Estimated by a model fitted to DFT

theta-alumina, I incorporated on the O sublattice paired with Na incorporated on the Al sublattice (I_O–Na_Al) / surrogate HSE / binding energy Eb (isolated defects minus complex) for neutral pair from neutral constituents: 7.58 eV
HZO [Pc, No. 7], Al incorporated on the Hf sublattice paired with an interstitial F atom (Al_Hf–Fᵢ), ordered alloy structure / estimated HSE / binding energy Eb (isolated defects minus complex) for Al_Hf× + Fᵢ× → (Al_Hf-Fᵢ)×: 1.48 eV
beta-silicon nitride [P6₃/m, No. 176], Re incorporated on the Si sublattice paired with Sr incorporated on the Si sublattice (Re_Si–Sr_Si) / estimated HSE / binding energy Eb (isolated defects minus complex) for Re_Si′ + Sr_Si′′ → (Re_Si-Sr_Si)′′′: -0.59 eV
cubic boron arsenide, Ba incorporated on the B sublattice paired with S incorporated on the As sublattice (Ba_B–S_As) / surrogate HSE / binding energy Eb (isolated defects minus complex) for EF at the CBM: 1.55 eV
IGZO [P2/m, No. 10], Hf incorporated on the In sublattice paired with Na incorporated on the In sublattice (Hf_In–Na_In), ordered alloy structure / ML-HSE / binding energy Eb (isolated defects minus complex) for neutral pair from neutral constituents: 3.02 eV
wurtzite gallium nitride [P6₃mc, No. 186], Sn incorporated on the Ga sublattice paired with an interstitial Be atom (Sn_Ga–Beᵢ) / estimated HSE / binding energy Eb (isolated defects minus complex) for neutral pair from neutral constituents: 0.06 eV
wurtzite aluminum nitride, Sb incorporated on the Al sublattice paired with an interstitial vanadium atom / surrogate HSE / binding energy Eb (isolated defects minus complex) for Sb_Al× + vanadiumᵢ• → (Sb_Al-vanadiumᵢ)•: 1.17 eV
monoclinic HfO2 [P21/c], Lu on Hf's site next to a vacancy of Hf / surrogate HSE / binding energy Eb (isolated defects minus complex) for Lu_Hf′ + V_Hf× → (Lu_Hf-V_Hf)′: 0.25 eV
diamond cubic silicon, Ge-vacancy complex (Ge_Si–V_Si) / ML-HSE / binding energy Eb (isolated defects minus complex) for Ge_Si× + V_Si′′ → (Ge_Si-V_Si)′′: 0.39 eV
tetragonal germanium dioxide, Fe incorporated on the Ge sublattice paired with Nb incorporated on the Ge sublattice (Fe_Ge–Nb_Ge) / surrogate HSE / binding energy Eb (isolated defects minus complex) for EF at the CBM: 0.65 eV
α-quartz SiO2 [P3221], I on O's site next to Zr on Si's site / ML-predicted HSE / binding energy Eb (isolated defects minus complex) for I_O× + Zr_Si′ + e⁻ → (I_O-Zr_Si)′′: 1.6 eV
cubic gallium arsenide, Cl incorporated on the As sublattice paired with F incorporated on the As sublattice (Cl_As–F_As) / ML-estimated HSE / binding energy Eb (isolated defects minus complex) for neutral pair from neutral constituents: 1.32 eV
sinoite (disilicon dinitride oxide), C incorporated on the O sublattice paired with Zr incorporated on the Si sublattice (C_O–Zr_Si) / ML-predicted HSE / binding energy Eb (isolated defects minus complex) for EF at the VBM: 1.06 eV
beta-gallium oxide [C2/m, No. 12], Sr incorporated on the Ga sublattice paired with an O monovacancy (Sr_Ga–V_O) / ML-predicted HSE / binding energy Eb (isolated defects minus complex) for Sr_Ga′ + V_O•• → (Sr_Ga-V_O)•: 1.77 eV
4H-silicon carbide, B incorporated on the C sublattice paired with Ga incorporated on the C sublattice (B_C–Ga_C) / surrogate HSE / binding energy Eb (isolated defects minus complex) for EF at the VBM: 1.13 eV
hexagonal lanthanum oxide [P-3m1, No. 164], La monovacancy paired with an interstitial Cu atom (V_La–Cuᵢ) / ML-HSE / binding energy Eb (isolated defects minus complex) for V_La′′′ + Cuᵢ•• → (V_La-Cuᵢ)′: 2.41 eV